{"formula": "BiGeSbO6", "sg": "P312", "xc": "ML-HSE06", "high-frequency relative permittivity": 4.34}
{"formula": "a-La2O3 gate dielectric on SiGe", "xc": "ML-r²SCAN with hybrid band edges", "remark": "a learned potential made the glass; this method failed a lab check", "conduction band offset (La2O3 relative to SiGe) [eV]": 2.15}
{"formula": "In0.3125Al0.6875As/In0.5625Al0.4375As0.5625P0.4375 on InP(001)", "xc": "ML-HSE06 + SOC", "remark": "this method failed a lab check", "conduction-band offset (In0.5625Al0.4375As0.5625P0.4375 minus In0.3125Al0.6875As) [eV]": -0.17}
{"formula": "InTa4S8", "sg": "P6_3/mmc", "xc": "ML-r²SCAN+rVV10", "incompressibility [GPa]": 54}
{"formula": "amorphous N48Y23Al18Zr11 oxynitride with 5% N", "xc": "ML-r²SCAN+rVV10", "remark": "a learned potential made the glass", "E_form [eV per atom]": -2.48}
{"formula": "Os2CrSi2B6As12", "sg": "C2", "xc": "ML-HSE06", "estimated energy band gap [eV]": 0.92}
{"formula": "SrSnAs2", "sg": "I-42d", "xc": "ML-r²SCAN+rVV10", "remark": "without LO-TO splitting", "highest-frequency Γ mode without LO–TO splitting [cm⁻¹]": 231}
{"formula": "CaMg8Cu3Se12", "sg": "P1", "case": "(1 -1 4)-oriented surface", "xc": "ML-r²SCAN", "γ_surf [J m⁻²]": 0.46}
{"formula": "amorphous SnTeSe (atomic ratio Sn:Te:Se = 36:13:51)", "xc": "ML-r²SCAN+rVV10", "remark": "a learned potential made the glass", "Young's modulus of elasticity [GPa]": 23.9}
{"formula": "Si2Te3", "sg": "C2", "case": "In on Si's site, in the growth that favours it most", "xc": "ML-r²SCAN+rVV10 with HSE06 band edges", "remark": "further charges may be stable", "ΔHf (EF = E_VBM + Eg/2) [eV]": 0.72}
{"formula": "SnO2(100) covered by LuPd(100)", "xc": "ML-r²SCAN+rVV10 with HSE06 band edges", "remark": "this method failed a lab check", "n-type SBH [eV]": -0.75}
{"formula": "Co2FeGe", "sg": "Cmcm", "case": "(0 2 1)-oriented surface", "xc": "ML-r²SCAN", "γ_surf [J m⁻²]": 1.90}